Estimated by a model fitted to DFT

baddeleyite-type hafnium oxide, $\mathrm{Fe_{i}}$–$\mathrm{Va_{Hf}}$; estimated DFT-HSE06 (remark: shallow levels aren't counted); triple acceptor level (2-/3-) above E$_v$: 3.88 eV